# A fitted model's guesses (not first-principles results)

[ML-DFT (r2SCAN)] ThNb4Zn8Si4 in P3m1: plasma frequency = 2.42 eV